Surrogate-model predictions

wurtzite AlN [P63mc], Y on Al's site next to interstitial C by estimated HSE (remark: shallow levels aren't counted) -> (2+/4+) defect level above the top of the valence band 0.74 eV
CuAu-I ordered In0.5Ga0.5As, Zn_Ga–Cd_In center, chemically ordered alloy by surrogate HSE (remark: shallow levels aren't counted) -> (1-/0) defect level above the top of the valence band 0.07 eV
θ-Al2O3, K_i–Cr_i center by ML-predicted HSE (remark: shallow levels aren't counted) -> (1+/2+) defect level above the top of the valence band 4.19 eV
low quartz (O2Si), V_O–P_O center by estimated HSE (remark: shallow levels aren't counted) -> (1+/2+) defect level above the top of the valence band 1.32 eV
monoclinic O2Zr [P2_1/c, No. 14], C_i–Ga_Zr center by surrogate HSE (remark: shallow levels aren't counted) -> (1-/0) defect level above the top of the valence band 3.44 eV
cubic AsGa, Si_As–Sc_Ga center by ML-HSE (remark: shallow levels aren't counted) -> (1-/0) defect level above the top of the valence band 0.15 eV
3C-GaP, V_P–Se_P center by ML-HSE (remark: shallow levels aren't counted) -> (1-/0) defect level above the top of the valence band 1.76 eV
BN [F-43m], Mg on B's site next to a vacancy of B by surrogate HSE (remark: shallow levels aren't counted) -> (4-/3-) defect level above the top of the valence band 4.5 eV
bixbyite O3Y2, H_i–Zn_Y center by surrogate HSE (remark: shallow levels aren't counted) -> (0/1+) defect level above the top of the valence band 0.8 eV
HfO2 [Pca21], Y on Hf's site next to interstitial Na by ML-predicted HSE (remark: shallow levels aren't counted) -> (0/1+) defect level above the top of the valence band 0.44 eV
4H-CSi, P_Si–Al_C center by ML-HSE (remark: shallow levels aren't counted) -> (1+/2+) defect level above the top of the valence band 0.29 eV
rutile GeO2 [P42/mnm], Te on O's site next to interstitial N by ML-estimated HSE (remark: shallow levels aren't counted) -> (2+/3+) defect level above the top of the valence band 1.11 eV